# Learned estimates of DFT results for materials that may not exist (not first-principles results)

With ML-r2SCAN meta-GGA, we obtain for a Be<sub>3</sub>Cd/a-SiO<sub>2</sub> stack (remark: a learned potential made the glass; this method failed a lab check) an effective work function of the metal on the dielectric of 3.72 eV.
With ML-r2SCAN meta-GGA, we obtain for crystalline Ta3NbC4 on amorphous Al2O3 with 2 O/nm² between them (remark: a learned potential made the glass; this method failed a lab check) an effective work function of the metal on the dielectric of 4.89 eV.
With ML-r2SCAN meta-GGA, we obtain for a La<sub>3</sub>Mg/a-ZrO<sub>2</sub> stack (remark: a learned potential made the glass; this method failed a lab check) an effective work function of the metal on the dielectric of 3.57 eV.
Calculations on a NbAl/a-HfO<sub>2</sub> stack with ML-r2SCAN meta-GGA (remark: a learned potential made the glass; this method failed a lab check) yield an effective work function of the metal on the dielectric of 3.65 eV.
Calculations on a Co<sub>3</sub>Be/a-HfO<sub>2</sub> stack with ML-r2SCAN meta-GGA (remark: a learned potential made the glass; this method failed a lab check) yield an effective work function of the metal on the dielectric of 4.10 eV.
With ML-r2SCAN meta-GGA, we obtain for a crystalline Tc/a-HfO<sub>2</sub> stack (remark: a learned potential made the glass; this method failed a lab check) an effective work function of the metal on the dielectric of 4.27 eV.
Calculations on a crystalline Pd<sub>3</sub>Hf/a-HfO<sub>2</sub> stack, interfacial oxygen 2 nm⁻² with ML-r2SCAN meta-GGA (remark: a learned potential made the glass; this method failed a lab check) yield an effective work function of the metal on the dielectric of 4.29 eV.
With ML-r2SCAN meta-GGA, we obtain for a crystalline IrNb/a-Al<sub>2</sub>O<sub>3</sub> stack (remark: a learned potential made the glass; this method failed a lab check) an effective work function of the metal on the dielectric of 4.39 eV.